Output of a DFT surrogate for materials that may not exist (not simulated directly).

- Sb(0001)/IrSi(011): ML-r2SCAN+rVV10 (remark: this method failed a lab check) work of separation (WoS) 1.11 J m⁻²
- Au(111)/SnO2(110): ML-r2SCAN+rVV10 (remark: this method failed a lab check) work of separation (WoS) 1.08 J m⁻²
- AlGaNi in No. 216: ML-PBEsol modulus of rigidity 45.9 GPa
- a-Si22.9Al15.6O46.1N15.4: ML-r2SCAN (remark: a learned potential made the glass) energy of formation -2.45 eV atom⁻¹